ML estimates for materials that may not exist (not first-principles results):

## amorphous Si80Al15B5 oxynitride with 40% N
ML-r2SCAN+rVV10 results
remark: a learned potential made the glass
E-modulus: 141 GPa